Estimated by a model fitted to DFT

ML-predicted r2SCAN+rVV10 gives Fm-3m Pd(111) on P-31m Ta2N(0001) an ideal work of separation of 5.61 J/m^2.